ML estimates for possibly hypothetical materials:

Task: estimate the ML-hybrid DFT (HSE06) result for a (111) slab of Sc2VO4 in #55 (from the bulk band edges).
Answer: VBM depth below vacuum 3.59 eV

Q: What does ML-DFT (r2SCAN) give for a (100) slab of ZnB2O4 in #227 (from the bulk band edges)?
A: The VBM depth below vacuum is 7.48 eV.

Task: estimate the ML-r²SCAN+U result for a (010) slab of MnNbVO6 in #29 (from the bulk band edges).
Answer: VBM depth below vacuum 6.29 eV

Q: What does ML-hybrid DFT (HSE06) give for a (0001) slab of Ce2Te3 in #166 (from the bulk band edges)?
A: The VBM depth below vacuum is 6.07 eV.

Q: What does ML-hybrid DFT (HSE06) give for a (11-1) slab of ZnSnAsP in #9 (from the bulk band edges)?
A: The VBM depth below vacuum is 5.17 eV.

Task: estimate the ML-DFT (r2SCAN) result for a (100) slab of Sr6Sc2Al4O15 in #5 (from the bulk band edges).
Answer: VBM depth below vacuum 5.66 eV

Task: estimate the ML-DFT (r2SCAN) result for the (11-1) surface of Li2TcO3 in C2/c (from the bulk band edges).
Answer: VBM depth below vacuum 4.36 eV

Task: estimate the ML-hybrid DFT (HSE06) result for a (31-1) slab of HgZn2S3 in #9 (from the bulk band edges).
Answer: VBM depth below vacuum 6.52 eV